Properties predicted by machine learning for materials that may not exist (not first-principles results):

Within ML-r2SCAN meta-GGA, Sr2CuCrO3S in C2 is found to have a K_0 of 101 GPa. the hexagonal ErS₈Ta₄ (0001) surface in P6₃/mmc was studied in ML-RPBE, where its DFT-RPBE adsorption energy E_ads of H equals -0.33 eV. Yb3Ge5 on SiGe(110) was studied in ML-r2SCAN with HSE06 band edges (remark: this method failed a lab check), where its n-type barrier height equals 0.69 eV. the titanium dioxide (110) (P4₂/mnm)/cubic chromium nitride (100) interface was studied in ML-r2SCAN+rVV10 with HSE06 band edges, where its valence band step from CrN to TiO₂ equals -2.12 eV. The (101) surface of SrBi2O4 in P21/m was studied in ML-r2SCAN+rVV10, where its surface energy per unit area equals 0.40 J/m². the In₀.₈₇₅Ga₀.₁₂₅As/In₀.₆₂₅Al₀.₃₁₂₅Ga₀.₀₆₂₅As₀.₆₈₇₅P₀.₃₁₂₅ interface, pseudomorphic on In₀.₁₂₅Al₀.₈₇₅As(001) was studied in ML-HSE06+SOC (remark: this method failed a lab check), where its valence band step from In₀.₆₂₅Al₀.₃₁₂₅Ga₀.₀₆₂₅As₀.₆₈₇₅P₀.₃₁₂₅ to In₀.₈₇₅Ga₀.₁₂₅As equals 0.41 eV. rhombohedral InO₆SbZn₂ in R3 was studied in ML-r2SCAN meta-GGA, where its ε_elec from r2SCAN equals 4.32. tetragonal AgCa₂Er₃Ge₃Pd₁₀ in I4/mmm was studied in ML-r2SCAN meta-GGA (remark: 4f levels left out), where its predicted band gap equals 0.00 eV. orthorhombic Bi₂GaInYb₅ in Amm2 was studied in ML-r2SCAN meta-GGA, where its predicted band gap equals 0.00 eV. Within ML-r2SCAN+rVV10 with HSE06 band edges, Pd(111) on HfO2(110) (polar orthorhombic hafnia structure) is found to have an n-type barrier height of 3.47 eV. Within ML-r2SCAN+U, Cu3ZnFe4O12 in Im-3 is found to have a predicted band gap of 0.00 eV. orthorhombic BaPPt₂Sn in Pbam was studied in ML-HSE06 hybrid DFT, where its predicted band gap equals 0.00 eV.